Surrogate-model predictions

| Compound | Space group | System | Method | Migration barrier [eV] |
|---|---|---|---|---|
| wurtzite gallium nitride | P6₃mc, #186 | manganese hopping between interstitial positions, q=+1 | surrogate r²SCAN | 1.2 |
| GaSb | F-43m | Mn migration by the interstitial mechanism, zinc-blende, charge +2 | ML-r²SCAN | 0.62 |
| ZnSe | F-43m | Re migration by the interstitial mechanism, zinc-blende, charge +2 | ML-estimated HSE06 | 1.06 |
| LiTaO3 | R3c | Co migration by the interstitial mechanism, rhombohedral, charge +3 | ML-predicted HSE06 | 2.5 |
| GaP | F-43m | Se migration by the vacancy mechanism, zinc-blende, on P's site, paired with a vacancy of P, charge -2 | ML-predicted r²SCAN | 3.1 |
| AlAs | F-43m | Br migration by the interstitial mechanism, zinc-blende, charge +1 | ML-estimated r²SCAN | 1.34 |
| wurtzite zinc oxide | P6₃mc, #186 | diffusion of the Nb(Zn)-V(Zn) complex, q=+1 | surrogate r²SCAN | 1.77 |
| fluorite-type calcium fluoride | Fm3̄m, #225 | tantalum hopping between interstitial positions, q=+2 | surrogate r²SCAN | 2.27 |
| 3C-silicon carbide | F4̄3m, #216 | diffusion of the Cr(Si)-V(Si) complex, q=0 | ML-predicted r²SCAN | 5.47 |
| bixbyite scandium oxide | Ia3̄, #206 | vanadium hopping between interstitial positions, q=+3 | ML-predicted r²SCAN | 2.03 |
| anatase titanium dioxide | I4₁/amd, #141 | diffusion of the Se(O)-V(O) complex, q=+2 | ML-predicted r²SCAN | 2.16 |
| fcc nickel | Fm3̄m, #225 | diffusion of the Ru(Ni)-V(Ni) complex | ML-predicted r²SCAN | 1.45 |
| zinc-blende cadmium telluride | F4̄3m, #216 | bromine hopping between interstitial positions, q=-1 | ML-predicted r²SCAN | 0.83 |
| Si3N4 | P63/m | Ti migration by the interstitial mechanism, β-phase, charge +3 | ML-predicted HSE06 | 0.67 |
| θ-alumina | C2/m, #12 | cobalt hopping between interstitial positions, q=+1 | ML-r²SCAN | 0.29 |
| tetragonal zirconia | P4₂/nmc, #137 | chromium hopping between interstitial positions, q=+3 | ML-HSE06 | 2.47 |
| AlN | P63mc | S migration by the vacancy mechanism, wurtzite, on N's site, paired with a vacancy of N, charge +4 | ML-estimated r²SCAN | 2.96 |
| rutile tin dioxide | P4₂/mnm, #136 | yttrium hopping between interstitial positions, q=+3 | estimated r²SCAN | 0.75 |
| cuprite cuprous oxide | Pn3̄m, #224 | molybdenum hopping between interstitial positions, q=+3 | ML-r²SCAN | 0.92 |
| Ga2O3 | C2/m | Ag migration by the interstitial mechanism, β-phase, charge +2 | ML-estimated r²SCAN | 0.3 |
| NiSi | Pnma | N migration by the vacancy mechanism, orthorhombic, on Ni's site, paired with a vacancy of Ni | ML-r²SCAN | 2.2 |
| zircon-type ZrSiO₄ | I4₁/amd, #141 | tantalum hopping between interstitial positions, q=+2 | surrogate HSE06 | 0.54 |
| rhombohedral lanthanum aluminate | R3̄c, #167 | cobalt hopping between interstitial positions, q=0 | ML-predicted r²SCAN | 1.51 |
| α-quartz silica | P3₂21, #154 | strontium hopping between interstitial positions, q=+2 | surrogate HSE06 | 0.37 |